Surrogate-model predictions

crystal; functional; remark; interfacial work of separation [J/m²]
lead fluoride (110) deposited on YAG(110); ML-r2SCAN+rVV10; -; 1.77
I-43d Y2C3(100) on R-3m NaInSe2(10-14); ML-r2SCAN+rVV10; this method failed a lab check: work of separation; 1.55
lithium(110) on a niobium monoboride (111) (CrB type) substrate; ML-r2SCAN+rVV10; this method has passed no lab check, and failed one on pairs that react; 2.16
gallium(100) deposited on HoHg(111); ML-r2SCAN+rVV10; -; 2.2
NdPt2(100) deposited on ZrW2(100); ML-r2SCAN+rVV10; -; 5.12
LuMg(111) deposited on dysprosium dihydride (110); ML-r2SCAN+rVV10; -; 1.59
barium stannate (100) deposited on lanthanum nitride (100); ML-r2SCAN+rVV10; -; 1.87
zirconium ditelluride (0001) deposited on VIr3(111); ML-r2SCAN+rVV10; -; 1.25
cesium bromide (100) deposited on cadmium silicon arsenide (101); ML-r2SCAN+rVV10; -; 0.35
palladium(110) deposited on Pt3Si(11-1); ML-r2SCAN+rVV10; -; 3.49
ScRh3(100) deposited on Hf5Si3(10-10); ML-r2SCAN+rVV10; -; 5.82
iron(100) deposited on LiPb(11-20); ML-r2SCAN+rVV10; -; 2.38